Surrogate-model predictions

Calculations on the zircon-structured YPO$_4$(100)–CoAl(110) interface with ML-r2SCAN+rVV10 (remark: this method failed a lab check: a work of adhesion's change between two substrates) yield an ideal work of separation (W$_{sep}$) of 0.8 J/m². Calculations on Cmce BaSiN2(010) on Pm-3m SrTiO3(110) with ML-r2SCAN+rVV10 yield a separation work of 0.6 J/m². With ML-r2SCAN+rVV10, we obtain for the Al$_2$O$_3$(100) (β-gallia type)–K(110) interface (remark: this method failed a lab check: a work of adhesion's change between two substrates) an ideal work of separation (W$_{sep}$) of 0.4 J/m². Calculations on a hexagonal Zr$_5$Ge$_3$(10$\bar{1}$0)/orthorhombic LaGaO$_3$(100) stack with ML-r2SCAN+rVV10 (remark: this method failed a lab check: work of separation) yield a separation work of 3.1 J/m². Calculations on Pm-3m TmTl(110) on Im-3m Nb(110) with ML-r2SCAN+rVV10 yield a separation work of 2.8 J/m². Calculations on a cubic NbO(100)/chalcopyrite CuInTe$_2$(001) stack with ML-r2SCAN+rVV10 (remark: this method failed a lab check: work of separation) yield a separation work of 2.6 J/m². Calculations on a η′-Cu$_6$Sn$_5$(001)/cubic FeS$_2$(100) stack with ML-r2SCAN+rVV10 (remark: this method failed a lab check: work of separation) yield a separation work of 1.1 J/m². With ML-r2SCAN+rVV10, we obtain for a hexagonal VP(10$\bar{1}$0)/orthorhombic AlInN$_2$(010) [wurtzite (10-10)] stack (remark: this method failed a lab check: work of separation) a separation work of 1.8 J/m². With ML-r2SCAN+rVV10, we obtain for Fd-3m LaRu2(100) on Fd-3m Ge(110) (remark: this method failed a lab check: work of separation) a separation work of 2.8 J/m². With ML-r2SCAN+rVV10, we obtain for P63/mmc Tc(10-10) on Pnma SrRuO3(010) a separation work of 4 J/m². Calculations on Cmcm FeAl6(100) on Cc Cu2SiS3(010) with ML-r2SCAN+rVV10 (remark: this method failed a lab check: work of separation) yield a separation work of 1.2 J/m². Calculations on a tetragonal CuAu(001)/cubic LaB$_6$(111) stack with ML-r2SCAN+rVV10 yield a separation work of 2.4 J/m².